These calculated values have been blurred a little, so none is exact.

Density functional theory with approximate HSE06 puts the migration barrier (in all three dimensions) for Hf_i migration in rock-salt MgO (doubly positive, unpaired electrons: 2) (remark: If the spin changes on the way, to 0 unpaired electrons, the barrier in r2SCAN could be as low as 0.82 eV; If the spin changes on the way, to 0 unpaired electrons, the barrier in HSE06 could be as low as 0.78 eV) at 1.5 eV.
Checked the approximate HSE06 binding energy (positive if they attract) (F_O(+1) + v_O(0) → F_O–v_O(+1)) for a pair made of an O monovacancy and a F dopant on an O site in theta-Al2O3 and got 0.12 eV.
Approximate r2SCAN+rVV10 puts the work of separation for Fd-3m Pd13Te3(111) on Im-3m Ta(111) at about 6.1 J/m².
In the approximate r2SCAN description of Pd_i migration in zinc-blende AlAs (net charge 0) (remark: The lowest form's or the saddle's largest moves, in the smaller cell and then in HSE06, add up to over 0.8 Å, so HSE06's value is less sure), the migration barrier (in all three dimensions) is 0.14 eV.
Our approximate HSE06 estimate of the binding energy (positive if they attract) (Mg_Al(0) + S_N(+1) → Mg_Al–S_N(+1)) for a pair made of a S dopant on a N site and a Mg dopant on an Al site in wurtzite AlN is 0.52 eV.
The approximate PBE0 prediction for the transition level above valence band (+1/0) of Ga on Hf's site next to W on Hf's site in HfZrO4 (Pc, an ordered alloy) (remark: a level of Ga_Hf–W_Hf may be missing) is 3.7 eV.
Method: approximate HSE06; property: transition level above valence band (+2/+1); structure: Nb on Sn's site next to Sb on Sn's site in rutile SnO2 (P42/mnm); value: about 2.8 eV.
In the case of the Se-doped a-Ti0.33(Si,Ge)0.67/Si0.5Ge0.5 contact (sample 4, dopant on Ge site 3 in plane 5, with 1 Ge and 3 Si neighbors), the segregation energy from the bulk from approximate HSE06 with spin–orbit coupling is -0.38 eV.
Q: What is the approximate r2SCAN+rVV10 work of separation for a PbZrO3(001)/ZnGa2O4(100) junction? A: about 1.89 J/m².
